Estimates for ideal, clean interfaces

With ML-predicted r2SCAN+rVV10, we obtain for P-3m1 HfTe2(0001) on P42/nmc Nb4O5(201) a separation work of 0.7 J/m^2. With ML-predicted r2SCAN+rVV10, we obtain for I4/mmm TiH2(101) on P63/mmc V2AlC(10-10) a separation work of 1.9 J/m^2. Calculations on rhombohedral BaGeF6(01-12) with an orthorhombic ScAlO3(100) overlayer with ML-predicted r2SCAN+rVV10 yield a separation work of 1.4 J/m^2. With ML-predicted r2SCAN+rVV10, we obtain for TiSi2(010) [Cmcm] with a hexagonal Hf5Ge3(10-10) overlayer a separation work of 4.2 J/m^2. With ML-predicted r2SCAN+rVV10, we obtain for trigonal Li2CeP2(0001) with a tetragonal CuAl2(110) overlayer (remark: this method failed a lab check: work of separation) a separation work of 1.1 J/m^2. With ML-predicted r2SCAN+rVV10, we obtain for cubic PtAl(100) with a B20 PdGa(100) overlayer a separation work of 3.2 J/m^2. With ML-predicted r2SCAN+rVV10, we obtain for Fm-3m TaC(100) on R-3m YOF(0001) (remark: this method failed a lab check: work of separation) a separation work of 0.8 J/m^2. Calculations on cubic CeO2(111) with a TaN(10-10) [P-6m2] overlayer with ML-predicted r2SCAN+rVV10 (remark: this method failed a lab check: work of separation) yield a separation work of 1.3 J/m^2.